Properties predicted by machine learning for materials that may not exist (not calculations).

[ML-r2SCAN] SrSi₄O₉ (No. 150), point defect V_O×, O-rich: E_form = 5.9 eV
[ML-PBEsol] Y5Si3 (I4/mcm), neutral Y vacancy, Y-rich: E_form = 1.7 eV
[ML-r2SCAN] La₂ZrS₅ (No. 62), point defect V_S×, S-rich: E_form = 3.4 eV
[ML-r2SCAN] Bi₈ON₇ (No. 225), point defect V_O×, O-rich: E_form = 2.1 eV
[ML-r2SCAN] TaVO₄ (No. 65), point defect Vac_V×, V-rich: E_form = 5.4 eV
[ML-r2SCAN+rVV10] C₄H₂₀MnN₄Se₂ (No. 15), point defect V_N×, N-rich: E_form = 1.6 eV
[ML-r2SCAN] Y₇Fe₁₂Ni₅ (No. 215), point defect V_Ni×, Ni-rich: E_form = 1.3 eV
[ML-r2SCAN] Nb₄BO₂ (No. 63), point defect V_B×, B-rich: E_form = 2.2 eV
[ML-r2SCAN] BaCu₆Ge₂S₈ (No. 57), point defect V_Ge×, Ge-rich: E_form = 2.3 eV
[ML-r2SCAN] CaPbGe₂O₆ (No. 38), point defect V_O×, O-rich: E_form = 3.5 eV
[ML-r2SCAN] Nb2B3 (Cmcm), neutral B vacancy, B-rich: E_form = 1.0 eV
[ML-r2SCAN] TiCu14Si (Pmmm), neutral Si vacancy, Si-rich: E_form = 1.4 eV
[ML-r2SCAN] Sc₂MnPdC (No. 123), point defect V_Sc×, Sc-rich: E_form = 3.6 eV
[ML-r2SCAN] Mg7Fe22O40 (Cm), neutral O vacancy, O-rich: E_form = 3.5 eV
[ML-r2SCAN+rVV10] K₇Li₂SbS₁₉ (No. 13), point defect V_K×, K-rich: E_form = 3.8 eV
[ML-r2SCAN] K2Dy4Cu4Po9 (C2/m), neutral Cu vacancy, Cu-rich: E_form = -0.2 eV